Crystal & Symmetry & Theory & Plasma frequency [eV] \\
\hline
Y2Pt3Al & P63/mmc & ML-DFT-r2SCAN & 3.56 \\
WFePt2 & P4/mmm & ML-DFT-r2SCAN & 4.06 \\
Sr2Mg3Zn6 & Cmmm & ML-DFT-r2SCAN & 4.80 \\
Sc2RuIr3 & P4/mmm & ML-DFT-r2SCAN & 5.44 \\
VFe2Ni5 & Fmm2 & ML-DFT-r2SCAN & 3.57 \\
Y2Ni4PtAs3 & P-4m2 & ML-DFT-r2SCAN & 3.56 \\
ScRhB4 & Im-3m & ML-DFT-r2SCAN & 3.16 \\
SrIn2ScS4 & Immm & ML-r2SCAN+rVV10 & 2.61 \\
Ti21TlV3Bi7B4 & P-62m & ML-DFT-r2SCAN & 1.38 \\
LaZn11Ga & R3m & ML-DFT-r2SCAN & 4.74 \\
Y2Ru2Ir3B4 & Fmmm & ML-DFT-r2SCAN & 3.24 \\
PdIrSi2 & Pmc21 & ML-DFT-r2SCAN & 3.93 \\
La2Pd3GeSi4 & P-4m2 & ML-DFT-r2SCAN & 3.97 \\
MgPd5P & P4/mmm & ML-DFT-r2SCAN & 4.40 \\
Zr5Al11 & P4mm & ML-DFT-r2SCAN & 3.36 \\
W2RhIr9 & P4/mmm & ML-DFT-r2SCAN & 5.08 \\